Predictions of a model fitted to DFT for possibly hypothetical materials:

We ran ML-r²SCAN on NaBePS4 (I4/mcm) and found that its estimated gap slope with log volume is 0.82 eV.
We ran ML-r2SCAN+rVV10 on Er6B3TeSe2 (C2/m) and found that its colour CIELAB (L*) is 64.6.
We ran ML-r²SCAN on NaScAlAgS4 (Cc) and found that its reflectance below the gap is 0.153.
We ran ML-r2SCAN+U on Rb2FeF4 (I4/m) and found that its magnetic moment is 0.000 μB/atom.
When Zn8SnSi7Sb4As12 (P1) is calculated with ML-r²SCAN, the elastic constant (C12) is 45 GPa.
We ran ML-r2SCAN + SOC on Re3MnGa2Al2Si4 (P4mm) and found that its conduction spin splitting is 16.2 meV.
We ran ML-r²SCAN on Co8NiPdRh4 (I-4m2) and found that its mean interband ε2 from 800 to 2500 nm is 48.2.
We ran ML-r²SCAN on Sr2RhO5 (P21/c) and found that its hole mass (along c) is 11.2 m_e.
When Sc6Ti10Zn3Co8Rh11 (C2) is calculated with ML-r²SCAN, the interband ε2 (1.25 eV) is 32.4.
We ran ML-r²SCAN on V5Mo7 (C2/m) and found that its formation energy with spin-orbit coupling is -0.11 eV/atom.
When MgZnSe2 (P3m1) is calculated with ML-HSE06, the density is 4.17 g/cm³.
When HfGe2Pt (Cmcm) is calculated with ML-r²SCAN, the cohesive energy with spin-orbit coupling is 5.23 eV/atom.